Surrogate-model predictions

surrogate HSE06 run on zinc-blende SiGe in F-43m, Pt_Ge-O_i complex, an ordered alloy (remark: shallow levels aren't counted) finished: transition level below conduction band (-1/-2) = 0.03 eV
estimated HSE06 run on HfSiO4, S on O moving with a neighbouring V_O carrying total charge -2, zircon-type finished: long-range migration barrier = 4.61 eV
estimated HSE06 run on zinc-blende ZnS, complex of substitutional fluorine on the sulfur sublattice and an extra, interstitial zinc atom (remark: shallow levels aren't counted) finished: +3/+1 level relative to the VBM = 1.18 eV
estimated HSE06 run on 3C-SiC in F-43m, nearest-neighbor pair of a missing carbon atom and a Ge_Si substitution (remark: shallow levels aren't counted) finished: transition level above valence band (+2/+1) = 1.7 eV
estimated HSE06 run on diamond cubic Si in Fd-3m, complex of an extra, interstitial carbon atom and a nickel interstitial finished: binding energy for C_i(-1) + Ni_i(0) → C_i–Ni_i(-1) = 0.92 eV
ML-predicted HSE06 run on α-quartz SiO2 in P3221, nearest-neighbor pair of a Cu atom at an interstitial site and Ge substituting for Si finished: binding energy evaluated at the conduction band's bottom = 1.17 eV
ML-predicted HSE06 run on β-Si3N4, tin replacing a silicon atom next to titanium in place of one silicon atom finished: fixed-charge binding energy (q = -2) = 0.45 eV
ML-predicted HSE06 run on monoclinic Ga2O3, complex of a Sn_Ga substitution and interstitial gallium (remark: shallow levels aren't counted) finished: ε(+2/0) above the valence band maximum = 4.18 eV